Formula & Symmetry & System & Theory & Ionization energy [eV] \\
\hline
Ag3TaI2F6 & C2/m & (001) surface, from the bulk band edges & ML-DFT (r2SCAN) & 6.48 \\